Properties predicted by machine learning for possibly hypothetical materials (not first-principles results):

Compound  Space group  System  Functional  Remark  Result
Y2GdCr4As4  Pm  -  ML-HSE06  -  estimated band gap 0.00 eV
monolayer SnO on graphite  -  -  ML-r²SCAN+rVV10  -  unrelaxed work of separation 0.22 J/m²
tetragonal CaPt₅Ge  No. 123  -  ML-r2SCAN  -  bulk modulus 174 GPa
Er₅Si₃/Si (001) interface, with segregated Sr  -  -  ML-r²SCAN with HSE06 band edges  this method failed a lab check; 4f levels left out  electron barrier 0.20 eV
trigonal ZrS₂ (0001) with a cubic CsPbCl₃ (110) overlayer  -  -  ML-r²SCAN+rVV10 with HSE06 band edges  -  valence offset (film less substrate) 1.40 eV
tetragonal NiCuAl₂  No. 139  -  ML-r2SCAN  -  bulk modulus 156 GPa
MoCr3  P4/nmm  (111) surface  ML-r2SCAN  -  surface energy 2.84 J/m2
LaMn2GaC  Cmcm  -  ML-r2SCAN  -  estimated band gap 0.00 eV
interface of SiGe (Ge fraction 0.5) with AlAsP (P fraction 0.3125) (substrate: GaAs(001))  -  -  ML-HSE06 + SOC  this method failed a lab check  hole barrier from the first layer into the second 0.91 eV
Ir/CdSe (10-10) interface  -  -  ML-r2SCAN  -  interface energy 1.68 J/m²
monoclinic BS₂F₃  No. 15  -  ML-r2SCAN  -  static dielectric constant 4.26
cubic GaAs (111)B with a cubic GaSb (100) overlayer  -  -  ML-r²SCAN+rVV10 with HSE06 band edges  -  valence offset (film less substrate) 0.34 eV